Estimated by a model fitted to DFT

A15 Nb3Au (100) on a C40 NbGe2 (10-10) substrate
functional: ML-predicted r²SCAN+rVV10
work of separation: 4.04 J/m²

trigonal La2O3 (0001) on a cubic AgBr (110) substrate
functional: ML-predicted r²SCAN+rVV10
work of separation: 0.76 J/m²